According to ML-r2SCAN with hybrid band edges, the GaN–Y₀.₈In₀.₂O₁.₂₉N₀.₁₄ interface (remark: a learned potential made the glass; this method failed a lab check) has a conduction band offset of Y₀.₈In₀.₂O₁.₂₉N₀.₁₄ with respect to GaN of 0.4 eV.
According to ML-r2SCAN with hybrid band edges, the 4H-SiC–Ti₀.₈Ta₀.₂O₂.₁ interface (remark: a learned potential made the glass; this method failed a lab check) has a conduction band offset of Ti₀.₈Ta₀.₂O₂.₁ with respect to 4H-SiC of -0.3 eV.
According to ML-r2SCAN with hybrid band edges, the 4H-SiC–Si₀.₉Zr₀.₁O₁.₇₁N₀.₁₉ interface (remark: a learned potential made the glass; this method failed a lab check) has a conduction band offset of Si₀.₉Zr₀.₁O₁.₇₁N₀.₁₉ with respect to 4H-SiC of 2.5 eV.
According to ML-r2SCAN with hybrid band edges, amorphous Y0.8Zr0.2O1.6 on InAlAs2 (remark: a learned potential made the glass; this method failed a lab check) has a conduction band offset of Y₀.₈Zr₀.₂O₁.₆ with respect to InAlAs₂ of 1.7 eV.
According to ML-r2SCAN with hybrid band edges, the 1L-MoS₂–Si₀.₉Ca₀.₁O₁.₉ interface (remark: a learned potential made the glass; this method failed a lab check) has a conduction band offset of Si₀.₉Ca₀.₁O₁.₉ with respect to MoS₂ of 3.0 eV.
According to ML-r2SCAN with hybrid band edges, the 4H-SiC–Y₀.₇Ta₀.₃O₁.₈ interface (remark: a learned potential made the glass; this method failed a lab check) has a conduction band offset of Y₀.₇Ta₀.₃O₁.₈ with respect to 4H-SiC of 0.2 eV.
At the ML-r2SCAN with hybrid band edges level, the 4H-SiC–Tm₀.₈Nd₀.₂O₁.₂₉N₀.₁₄ interface (remark: a learned potential made the glass; this method failed a lab check; 4f levels left out) shows a conduction band offset of Tm₀.₈Nd₀.₂O₁.₂₉N₀.₁₄ with respect to 4H-SiC of 0.0 eV.
At the ML-r2SCAN with hybrid band edges level, the 4H-SiC–Si₀.₆Ca₀.₄O₁.₆ interface (remark: a learned potential made the glass; this method failed a lab check) shows a conduction band offset of Si₀.₆Ca₀.₄O₁.₆ with respect to 4H-SiC of 1.9 eV.